Source of all values: a machine-learned model estimating the named method's output, not calculations or measurements. Some random noise has been added.

Turning to interstitial palladium bound to a vacancy whose nearest neighbours include one Se in diamond-cubic Ge (Fd-3m) (remark: all defects neutral), the surrogate HSE06 binding energy of the added interstitial amounts to 3.3 eV.
System: the sulfur interstitial complexed with substitutional scandium on the silicon site in zinc-blende Si0.5Ge0.5 (ordered alloy structure); functional: surrogate HSE06; E_bind for neutral defects (positive = bound): 1.8 eV.
According to surrogate HSE06, the pairing energy (neutral defects, positive means attraction) for the Sb-Ru pair (SbSi–RuSi) in diamond cubic elemental silicon equals 1.4 eV.
If you need the binding energy (positive = bound) for neutral defects for Br on Ge's site next to In on Si's site in zinc-blende SiGe (F-43m, an ordered alloy), surrogate HSE06 gives 2.17 eV.
Result for the Se3V cluster in α-Ge after capturing interstitial silver, surrogate HSE06 level, interstitial trapping energy (energy before capture minus energy after, neutral charge states throughout): 2.34 eV.
In this work, the complex binding energy (positive = bound) for neutral defects for a W-for-Si substitution adjacent to a Mn-for-Si substitution in zinc blende Si$_{0.5}$Ge$_{0.5}$ (alloy with ordered site occupancy) at the surrogate HSE06 level is 0.4 eV.
According to surrogate HSE06, the sequential binding energy (energy with which the preformed neutral cluster holds one further neutral interstitial) for interstitial silver held at a complex of one vacancy and three P on adjoining lattice sites in Si-I equals about 4.12 eV.
Note that the surrogate HSE06 incremental interstitial binding energy for an interstitial lithium atom added to a vacant site bordered by four Bi in substitutional positions in Si (remark: all defects neutral) is 1.0 eV.
In the surrogate HSE06 description of Re on the Si site next to Ta on the Si site in zinc-blende SiGe (an ordered alloy), the binding energy (positive if they attract) (between neutral defects) is 1.63 eV.
[surrogate HSE06] The interstitial trapping energy (energy before capture minus energy after, neutral charge states throughout) for interstitial vanadium bound to a complex of one vacancy and three In on adjoining lattice sites in Si is about 1.26 eV.
The predicted total binding energy for a single In3SbV defect in silicon (remark: all defects neutral), using surrogate HSE06, is 6.12 eV.
Next is a nearest-neighbor As_Ge–Cd_Ge pair in diamond-cubic germanium, where surrogate HSE06 puts the pairing energy (neutral pair from neutral constituents, energy cost of separating the pair) at about 1.40 eV.
Next is a complex of one vacancy and two As and two Sb on adjoining lattice sites in diamond cubic Si, where surrogate HSE06 puts the cluster binding energy (isolated neutral vacancy and dopants minus the neutral cluster) at 6.52 eV.
The surrogate HSE06 binding energy (positive if they attract) (between neutral defects) for S on Si's site next to interstitial Zr in diamond cubic Si (Fd-3m) is 1.6 eV.
